Estimated by a model fitted to DFT

Task: estimate the ML-predicted HSE06 result for a La_Hf substitution paired with oxygen in place of one hafnium atom in monoclinic HfO2 (remark: shallow levels aren't counted).
Answer: thermodynamic charge transition level (-3/-4) from the valence band 4.52 eV